Estimates for ideal, clean interfaces

ML-predicted r2SCAN+rVV10 gives P-62m CaP(10-10) on P31c Si3N4(10-10) a W_sep of 2.88 J m-2. ML-predicted r2SCAN+rVV10 predicts that cubic MgAu (110) on a trigonal MgI2 (0001) substrate (remark: this method failed a lab check: work of separation) has a W_sep of 0.28 J m-2.